Machine-learning estimates, not calculations

* Nb3B2(110) with a Zr5Si3(10-10) overlayer: ML-r2SCAN+rVV10 interfacial work of separation 5 J m⁻²
* Pm-3m CoGa(110) on R-3m BaGeF6(01-12): ML-r2SCAN+rVV10 (remark: this method failed a lab check: work of separation) interfacial work of separation 0.6 J m⁻²
* P4/mmm Ba2Nb5O9(001) on Pm-3m RuAl(100): ML-r2SCAN+rVV10 interfacial work of separation 3.7 J m⁻²
* ZrSi(010) with a CuSe2(010) overlayer: ML-r2SCAN+rVV10 interfacial work of separation 1.5 J m⁻²
* P2/c YTaO4(010) on P-3m1 Pr2O3(0001): ML-r2SCAN+rVV10 interfacial work of separation 1.5 J m⁻²
* Ru5Si3(100) with a Pd(111) overlayer: ML-r2SCAN+rVV10 interfacial work of separation 4.2 J m⁻²
* CuAl2(110) with a Co2Si(101) overlayer: ML-r2SCAN+rVV10 interfacial work of separation 4.2 J m⁻²
* TmOI(001) with a Zn2SnO4(001) [spinel (100)] overlayer: ML-r2SCAN+rVV10 interfacial work of separation 0.4 J m⁻²
* Sr2SnS4(100) with a HfH2(101) overlayer: ML-r2SCAN+rVV10 (remark: this method failed a lab check: work of separation) interfacial work of separation 0.5 J m⁻²
* Ir(001)/Ta-terminated tungsten carbide-type TaN(10−12) interface: ML-r2SCAN+rVV10 (remark: this method has passed no lab check, and failed one on pairs that react) interfacial work of separation 6 J m⁻²
* GdGaO3(001) with a ScPtSb(110) overlayer: ML-r2SCAN+rVV10 interfacial work of separation 1.6 J m⁻²
* Fe(110) on Ta-ended Ta2AlC(0001) (211 MAX structure): ML-r2SCAN+rVV10 (remark: this method has passed no lab check, and failed one on pairs that react) interfacial work of separation 5.1 J m⁻²